Estimated by a model fitted to DFT

estimated HSE06 predicts that a complex of substitutional F on the O site and N at an interstitial site at nearest-neighbour separation in α-BeO has an energy gain upon F_O(+1) + N_i(+2) → F_O–N_i(+3) of -1.15 eV. surrogate HSE06 gives the 1NN complex of a single P atom replacing Al with the B-on-Al substitution in wurtzite AlN a binding energy for B_Al(0) + P_Al(0) → B_Al–P_Al(0) of 0.72 eV. estimated HSE06 gives Sc at a site normally held by La immediately neighbouring Ag at a site normally held by Al in rhombohedral LaAlO3 a binding energy (positive if they attract) (between neutral defects) of 0.51 eV. estimated HSE06 predicts that the first-neighbour pair formed by Hf on the La sublattice and Re at a site normally held by La in hexagonal La2O3 has a pair binding energy (Hf_La(+1) + Re_La(+3) → Hf_La–Re_La(+4)) of 0.12 eV. surrogate HSE06 predicts that a single Na atom replacing Ga and O occupying one Ga site side by side in β-Ga2O3 has a binding energy when E_F lies at the conduction band's bottom of 0.14 eV. ML-HSE06 predicts that the 1NN complex of one Be atom in an interstitial position with the Ta-on-Si substitution in β-Si3N4 has a binding energy in the neutral charge state of 1.4 eV. ML-estimated HSE06 gives Ca substituting for Zr in the first coordination shell of one Sr atom in place of a host Si atom in zircon, ZrSiO4 a binding energy for Ca_Zr(0) + Sr_Si(0) → Ca_Zr–Sr_Si(0) of 1.93 eV. ML-estimated HSE06 gives an In_Ga substitution beside substitutional F on the As sublattice in zinc-blende GaAs a binding energy (positive if they attract) (Fermi level at mid-gap) of 0.46 eV. surrogate HSE06 gives substitutional Bi on the Ge site with N substituting for Ge as its nearest neighbour in diamond-cubic Ge (space group Fd-3m) a E_B (neutral) of 1.69 eV. ML-HSE06 gives the In_Si substitutional defect as a nearest neighbour of Ag at a site normally held by Si in silicon a binding energy in the neutral charge state of 1.4 eV. ML-estimated HSE06 gives a single C atom replacing S in the first coordination shell of the Be-on-Zn substitution in zinc-blende ZnS a binding energy in the neutral charge state of 0.32 eV. ML-HSE06 predicts that the As_O-Sr_Zr pair in monoclinic ZrO2 has a pair binding energy (As_O(+3) + Sr_Zr(-2) → As_O–Sr_Zr(+1)) of 1.97 eV. ML-estimated HSE06 gives interstitial Cr next to interstitial F in rutile TiO2 a neutral-state association energy of 2.68 eV. estimated HSE06 predicts that a B_i interstitial next to a Cr atom at an interstitial site in bulk hexagonal BN has a binding energy with the Fermi level at mid-gap of 1.55 eV. ML-predicted HSE06 gives In on Ge's site next to Ti on Ge's site in rutile GeO2 a binding energy associated with In_Ge(-1) + Ti_Ge(0) → In_Ge–Ti_Ge(-1) of 0.06 eV. ML-estimated HSE06 predicts that the nearest-neighbour pair of the Cl interstitial and Be substituting for B in cubic BAs (space group F-43m) has an association energy for Be_B(-1) + Cl_i(+1) → Be_B–Cl_i(0) of 1.17 eV. estimated HSE06 predicts that the Ca_Sn-Fe_Sn pair in rutile SnO2 (space group P42/mnm) has an energy lowering upon pairing, Ca_Sn(0) + Fe_Sn(+1) → Ca_Sn–Fe_Sn(+1) of 0.97 eV. estimated HSE06 gives Re at a site normally held by Si immediately neighbouring the Li interstitial in sinoite (Si2N2O) an energy lowering upon pairing, Re_Si(+1) + Li_i(+1) → Re_Si–Li_i(+2) of -0.55 eV. ML-predicted HSE06 gives the first-neighbour pair formed by a single Ga vacancy and Mg substituting for Ga in wurtzite GaN (space group P63mc) a binding energy for Mg_Ga(-1) + v_Ga(0) → Mg_Ga–v_Ga(-1) of 0.03 eV. ML-predicted HSE06 gives a vacancy on the Zn sublattice and the O_i defect side by side in cubic ZnTe a binding energy of the -1 complex of 0.59 eV. ML-HSE06 gives a Se_C substitution paired with a C_i interstitial in 4H-SiC (space group P63mc) a binding energy, neutral complex from neutral partners of 2.5 eV. ML-estimated HSE06 predicts that the W_Hf-Li_i pair in monoclinic HfO2 has a complex binding energy, W_Hf(0) + Li_i(+1) → W_Hf–Li_i(+1) of 0.15 eV. ML-estimated HSE06 gives S on O's site next to a vacancy of In in c-In2O3 a binding energy of the +2 complex of 4.68 eV. ML-estimated HSE06 gives substitutional Li on the W sublattice paired with a Sn atom occupying a W site in tungstenite (WS2) (space group P63/mmc) a binding energy for Li_W(-1) + Sn_W(0) → Li_W–Sn_W(-1) of 0.84 eV.